Read every value below as a machine-learned estimate of what the stated method would give, not as a calculation or measurement. Some random noise has been added.

Q: What is the estimated r2SCAN segregation energy (minimum dopant energy over interface sites minus its energy within the semiconductor) for Fe at an interstitial site in the interfacial region of HfN (rock salt)/SiGe(110) (remark: an idealized interface)? A: about -2.6 eV.
System: the Ru-on-Si substitution as a nearest neighbour of one Pt atom in place of a host Si atom in SiGe; functional: estimated HSE06; neutral-state binding energy: 0.09 eV.
According to estimated r2SCAN, the interface segregation energy (referenced to the dopant inside the semiconductor, negative if the best interface site attracts it) for Y (hcp) on Si(111) with a single Ge atom replacing Si at the interface (remark: an idealized interface) equals -0.23 eV.
Q: What is the estimated HSE06 pair binding energy (neutral charge states, negative if unbound) for one Se atom in place of a host Ge atom and Ta on the Ge sublattice side by side in Ge? A: 1.3 eV.
